Machine-learning estimates, not calculations

Formula  Theory  Remark  Ideal work of separation [J m⁻²]
Ag(111) (Fm-3m) on Sn(110) (I4₁/amd)  ML-r2SCAN+rVV10  -  1.61
P63/mmc Ta2GaC(0001) on R-3m KErS2(0001)  ML-r2SCAN+rVV10  this method failed a lab check: work of separation  0.46
Ti₃AlN(111) (Pm-3m) on Pt(111) (Fm-3m)  ML-r2SCAN+rVV10  -  5.87
P6/mmm SrAg5(11-21) on P4/mbm Ta3B2(100)  ML-r2SCAN+rVV10  -  2.46
TmAu(100) (Pm-3m) on TiO₂(100) (P4₂/mnm)  ML-r2SCAN+rVV10  this method failed a lab check: work of separation  2.37
Cmcm TiSi2(010) on I-43d Sc4C3(110)  ML-r2SCAN+rVV10  this method failed a lab check: work of separation  2.34
ZrO₂(001) (P4₂/nmc) on ZnAl₂S₄(100) (Fd-3m)  ML-r2SCAN+rVV10  -  0.76
P3121 AlAsO4(0001) on P63/mmc WSe2(0001)  ML-r2SCAN+rVV10  -  0.33
Pd(111) (Fm-3m) on BeS(100) (F-43m)  ML-r2SCAN+rVV10  this method failed a lab check: work of separation  1.92
LaOCl(001) (P4/nmm) on CoO(100) (Fm-3m)  ML-r2SCAN+rVV10  -  0.54
LiPb(11-20) (R-3m) on LiF(100) (Fm-3m)  ML-r2SCAN+rVV10  this method failed a lab check: work of separation  0.41
Pd(110) (Fm-3m) on Ar(111) (Fm-3m)  ML-r2SCAN+rVV10  this method failed a lab check: work of separation  0.21
GdTaO₄(010) (P2/c) on SrZnF₄(112) (I4₁/a)  ML-r2SCAN+rVV10  -  1.48
RuAl(100) (Pm-3m) on LuNbO₄(110) (C2/c)  ML-r2SCAN+rVV10  this method failed a lab check: work of separation  1.72
BaPdS₂(110) (Cmcm) on TaBO₄(100) (I4₁/amd)  ML-r2SCAN+rVV10  -  0.65
TaC(100) (Fm-3m) on Ag(100) (Fm-3m)  ML-r2SCAN+rVV10  -  1.74
Fm-3m MgSe(100) on Pm-3m PbTiO3(110)  ML-r2SCAN+rVV10  -  1.05
NbTe₄(100) (P4/mcc) on ZnWO₄(010) (P2/c)  ML-r2SCAN+rVV10  this method failed a lab check: work of separation  0.36
Cmce Ga(001) on Cmc21 MoP2(111)  ML-r2SCAN+rVV10  -  1.64
Pmmn Cu3Al(001) on P4/mmm FeNi(101)  ML-r2SCAN+rVV10  -  3.81
P6/mmm ScB2(10-11) on Pbcn W2C(101)  ML-r2SCAN+rVV10  -  4.04
CoGe(001) (C2/m) on SnO(001) (P4/nmm)  ML-r2SCAN+rVV10  this method failed a lab check: work of separation  1.47
V₃Si(111) (Pm-3n) on YSi(010) (Cmcm)  ML-r2SCAN+rVV10  -  2.39
Pd(110) (Fm-3m) on Sc₂Se₃(001) (Fddd)  ML-r2SCAN+rVV10  this method failed a lab check: work of separation  2.1
YTaO₄(001) (P2/c) on PbSb₂O₆(10-12) (P-31m)  ML-r2SCAN+rVV10  -  1.52
YbPd(111) (Pm-3m) on Ti₃Al(0001) (P6₃/mmc)  ML-r2SCAN+rVV10  -  3.22
YSe(100) (Fm-3m) on Cr₂AlC(10-10) (P6₃/mmc)  ML-r2SCAN+rVV10  -  1.09
Pm-3n V3Ge(111) on Cccm SrGa2Te4(010)  ML-r2SCAN+rVV10  this method failed a lab check: work of separation  1.34
NbN(10-11) (P-6m2) on RuAl₂(111) (Fddd)  ML-r2SCAN+rVV10  this method failed a lab check: work of separation  3.4
P6/mmm YGa2(0001) on Pm-3m PrHg(111)  ML-r2SCAN+rVV10  -  2.18
Ti₆O(10-10) (P-31c) on TiSi(210) (Pnma)  ML-r2SCAN+rVV10  -  3.62
GaO₂H(100) (Pnma) on PbBrF(001) (P4/nmm)  ML-r2SCAN+rVV10  -  0.22